formula  symmetry  theory  result
WVCAs  P63mc  ML-r²SCAN  sunlight absorbed by an opaque piece 41.9 %
La3Er2Co2Si2Ge4  Cmcm  ML-PBEsol  Young's modulus 138 GPa